These calculated values have been blurred a little, so none is exact.

For monolayer WTeS stacked on monolayer WS$_2$, the conduction band step from WS$_2$ to WTeS expected from approximate r2SCAN+rVV10 with HSE06 band edges is -0.6 eV.
Approximate r2SCAN+rVV10 with HSE06 band edges predicts the conduction band step from MoS$_2$ to antimonene for antimonene on MoS2 to be about 1.12 eV.
In the approximate r2SCAN+rVV10 with HSE06 band edges description of monolayer MoTeS stacked on monolayer WSe$_2$, the conduction band step from WSe$_2$ to MoTeS is -0.73 eV.
What does approximate r2SCAN+rVV10 with HSE06 band edges give for the conduction band step from PtS$_2$ to GeBi$_2$Te$_4$ of GeBi2Te4 on PtS2? -0.6 eV.
In the case of MoSTe on MoSSe, the conduction band step from MoSSe to MoSTe from approximate r2SCAN+rVV10 with HSE06 band edges is 0.5 eV.
Evaluating the conduction band step from BiOCl to BN for monolayer BN stacked on monolayer BiOCl with approximate r2SCAN+rVV10 with HSE06 band edges gives 3.40 eV.
Approximate r2SCAN+rVV10 with HSE06 band edges puts the conduction band step from SnSb$_2$Te$_4$ to Mg(OH)$_2$ for monolayer Mg(OH)$_2$ stacked on monolayer SnSb$_2$Te$_4$ at 3.56 eV.
Result for monolayer MgAl$_2$Se$_4$ stacked on monolayer SnS, approximate r2SCAN+rVV10 with HSE06 band edges level, conduction band step from SnS to MgAl$_2$Se$_4$: -0.49 eV.
The conduction band step from Bi$_2$Se$_3$ to Cu$_2$WS$_4$ that approximate r2SCAN+rVV10 with HSE06 band edges assigns to monolayer Cu$_2$WS$_4$ stacked on monolayer Bi$_2$Se$_3$ is about 1.94 eV.
[approximate r2SCAN+rVV10 with HSE06 band edges] The conduction band step from MoSe$_2$ to MoTe$_2$ for monolayer MoTe$_2$ stacked on monolayer MoSe$_2$ is about 0.06 eV.
Turning to monolayer ZrNBr stacked on monolayer MoSe$_2$, the approximate r2SCAN+rVV10 with HSE06 band edges conduction band step from MoSe$_2$ to ZrNBr amounts to about -0.8 eV.
For reference, the approximate r2SCAN+rVV10 with HSE06 band edges conduction band step from WSTe to Mo$_{0.25}$W$_{0.75}$S$_2$ for Mo0.25W0.75S2 on WSTe is -1.04 eV.
In approximate r2SCAN+rVV10 with HSE06 band edges, the conduction band step from BiClTe to HfSe$_2$ associated with monolayer HfSe$_2$ stacked on monolayer BiClTe is -0.39 eV.
At the approximate r2SCAN+rVV10 with HSE06 band edges level, the conduction band step from WTeSe to HfSeS for monolayer HfSeS stacked on monolayer WTeSe is -0.65 eV.
For the conduction band step from SiH to Mo$_{0.25}$W$_{0.75}$S$_2$ for monolayer W$_{0.75}$Mo$_{0.25}$S$_2$ stacked on monolayer SiH, the approximate r2SCAN+rVV10 with HSE06 band edges value is about -1.25 eV.
If you need the conduction band step from BiOI to MoS$_2$ for MoS2 on BiOI, approximate r2SCAN+rVV10 with HSE06 band edges gives about 0.52 eV.
For monolayer PtSeTe stacked on monolayer MoTeS (remark: unreliable, as it has next to no gap), the approximate r2SCAN+rVV10 with HSE06 band edges conduction band step from MoTeS to PtSeTe is about 0.85 eV.
Density functional theory with approximate r2SCAN+rVV10 with HSE06 band edges puts the conduction band step from WS$_2$ to GeSe for monolayer GeSe stacked on monolayer WS$_2$ at about 0.76 eV.
